Estimated by a model fitted to DFT

formula; theory; separation work [J/m2]
film of GaF3(01-12) on RuIn3(001); ML-r2SCAN+rVV10; 0.93
film of IrO2(100) on Ti3B4(001); ML-r2SCAN+rVV10; 5.38